* Hf₁₂IrAl₃ (Pmmm): ML-r2SCAN optical dielectric constant (real part, 633 nm) -5
* La₃Al₅O₁₂ (C2/c): ML-r2SCAN vibrational free energy at 50 K 76 meV atom⁻¹